Surrogate-model predictions for known or invented materials (not calculations)

Within ML-r2SCAN, Sn4N3 [Cmmm, no. 65] is found to have a perceptual lightness L* of 71.5.